# Neural-network predictions for known or invented materials (not calculations)

| crystal | space group | system | theory | remark | result |
|---|---|---|---|---|---|
| trigonal Dy₆Lu₃BiTe₁₄ | No. 164 | - | ML-HSE06 | 4f levels left out | predicted electronic band gap 0.75 eV |
| monoclinic La₂PdGa₂ | No. 12 | - | ML-r2SCAN | - | bulk modulus K 63 GPa |
| monoclinic Ba₄Cu₆GeSe₆O₂ | No. 6 | - | ML-r2SCAN | - | r2SCAN-BTE orientationally averaged lattice thermal conductivity at 300 K in the isotopically pure limit 0.68 W/mK |
| monoclinic Ra₃Zr₂S₇ | No. 5 | - | ML-r2SCAN+rVV10 | - | ΔE_f -2.15 eV per atom |
| monoclinic W₂SeS₃ | No. 6 | N incorporated on the Se sublattice | ML-r2SCAN+rVV10 with HSE06 band edges | further charges may be stable | acceptor ionization energy (0/−) 0.12 eV |
| tetragonal In₂GeTe | No. 122 | - | ML-HSE06 with spin-orbit coupling where it matters, over all directions | - | effective mass of electrons 0.050 m_0 |
| amorphous SiO₂/HfO₂ with a dipole layer of Ra oxide (3.6×10¹⁴ cations/cm²) | - | - | ML-r2SCAN | a learned potential made the glass; this method failed a lab check; the HfO2 is largely crystalline | ΔV_T -1.120 V |
| PbTiO₃/Y₀.₅Bi₀.₅Al₀.₂₅Sc₀.₇₅O₃ heterojunction, strained to LSAT (001) | - | - | an ML model of a dielectric-dependent hybrid+SOC | this method failed a lab check | VBM of the first layer relative to the second layer 0.15 eV |